Estimates from a network trained on simulations for materials that may not exist (not calculations):

When Cr2Co17O21 (space group Pban) is calculated with ML-r2SCAN+U, the v$_l$ is 7.01 km/s. When Ca$_2$Pd(PO$_4$)$_2$ (space group C2/m, #12) is calculated with ML-r²SCAN, the v$_l$ is 5.64 km/s. When LaCeInGeO (space group P312) is calculated with ML-r²SCAN, the v$_l$ is 4.08 km/s. When Fe$_3$Ir$_2$Ag (space group P4/mmm, #123) is calculated with ML-r²SCAN, the v$_l$ is 4.81 km/s. When SrMgRh (space group R-3m, #166) is calculated with ML-r2SCAN+rVV10, the v$_l$ is 3.80 km/s. We ran ML-r²SCAN on Cr$_2$PdPt$_6$ (space group C2/m, #12) and found that its v$_l$ is 4.44 km/s. When K$_4$Hf$_3$Zr$_3$Se$_{12}$ (space group Amm2, #38) is calculated with ML-r2SCAN+rVV10, the v$_l$ is 3.69 km/s. We ran ML-r²SCAN on Sr$_3$Zn$_{23}$Pd$_8$Au (space group P-6m2, #187) and found that its v$_l$ is 3.90 km/s. When Re$_2$Fe$_3$Zn (space group Im-3m, #229) is calculated with ML-r²SCAN, the v$_l$ is 5.02 km/s. We ran ML-r²SCAN on AgTi$_4$(PO$_4$)$_6$ (space group P-1, #2) and found that its v$_l$ is 6.42 km/s. When SnP7 (space group P21/c) is calculated with ML-r²SCAN, the v$_l$ is 4.35 km/s. We ran ML-r²SCAN on Sr$_3$AlGa$_4$WAu$_4$ (space group P3m1, #156) and found that its v$_l$ is 3.53 km/s. We ran ML-r²SCAN on Sc$_2$ZnIr (space group Fm-3m, #225) and found that its v$_l$ is 4.84 km/s. We ran ML-r²SCAN on Au$_4$VSc$_5$ (space group P6$_3$mc, #186) and found that its v$_l$ is 4.14 km/s. We ran ML-r2SCAN+rVV10 on Mn$_2$BeZn$_4$Te$_2$PtSe$_9$ (space group P1, #1) and found that its v$_l$ is 3.70 km/s. We ran ML-r2SCAN+rVV10 on HgAsSb (space group Cm) and found that its v$_l$ is 2.55 km/s. When LaNiPd2Au9 (space group C2/m) is calculated with ML-r²SCAN, the v$_l$ is 3.37 km/s. When RhZn$_2$ (space group Fd-3m, #227) is calculated with ML-r²SCAN, the v$_l$ is 5.15 km/s. We ran ML-r²SCAN on Zr2HfZn6 (space group P6/mmm) and found that its v$_l$ is 5.12 km/s. When WMoRh$_4$ (space group C2/m, #12) is calculated with ML-r²SCAN, the v$_l$ is 6.09 km/s. When Mg$_3$Fe$_2$Al (space group P-3m1, #164) is calculated with ML-r²SCAN, the v$_l$ is 5.97 km/s. We ran ML-r2SCAN+rVV10 on BaBi (space group P6$_3$/mmc, #194) and found that its v$_l$ is 2.74 km/s. We ran ML-r²SCAN on Sc$_4$P$_3$ (space group I-43d, #220) and found that its v$_l$ is 6.93 km/s. When Y$_8$Zn$_2$Ag (space group C2/m, #12) is calculated with ML-r²SCAN, the v$_l$ is 3.95 km/s.